crystal, symmetry, functional, result
C11H18Cl3Br2CoO2, P-1, ML-r²SCAN+rVV10 shifted to the HSE06 gap, "E_onset (direct absorption, α = 1/μm) 3.9 eV"
Mn16H8Cl2N6NiO4, P-1, ML-r²SCAN+rVV10, first-order pressure coefficient of the electronic gap -27 meV/GPa